Si2GeWO6 in C2/m was studied in ML-r2SCAN+U and HSE06, where its strongest infrared line equals 882 cm-1.

Within ML-r²SCAN, CaMg9Ga2Ni3Rh in Amm2 is found to have a daylight through a 10 nm film of 24.6 %.

La2N9Zn in Cmmm was studied in ML-r²SCAN, where its interband ε2 (3 eV) equals 1.52.

Within ML-r2SCAN+rVV10 and r2SCAN, SrCaZnSbP in Cmc21 is found to have an electron polaron binding of 22 meV.